These calculated values have been blurred a little, so none is exact.

Q: What is the approximate HSE06 hybrid DFT binding energy Eb (Fermi level in the middle of the gap, energy released on pairing) for the W-Al pair (WHf–AlZr) in monoclinic ordered Hf0.5Zr0.5O2 (Pc, #7, chemically ordered alloy)? A: 0.5 eV.
The approximate PBE0 binding energy Eb (v_O^•• + H_i^• → (v_O-H_i)^•••, energy released on pairing) for a vacancy of O next to interstitial H in theta-Al2O3 (C2/m) is -0.52 eV.
For the K-K pair (KSn–KSn) in alpha-SnO (P4/nmm, #129), approximate HSE06 hybrid DFT gives the binding energy Eb (Fermi level at the valence band maximum, energy released on pairing) as -0.6 eV.
[approximate PBE0] The binding energy Eb (O_N′ + O_N′ → (O_N-O_N)′′, energy released on pairing) for O on N's site next to O on N's site in β-Si3N4 (P63/m) (remark: the host may rearrange around O_N–O_N(-2); the host may rearrange around O_N(-1)) is about 0.49 eV.
